Neural-network predictions

With ML-r2SCAN, we obtain for NaWN2 (R-3m) a resistivity ρ at 300 K of 84 μΩ-cm.
With ML-r2SCAN, we obtain for Cu3Ag9S8 (P3m1) a Drude plasma energy ħΩ_p of 2.27 eV.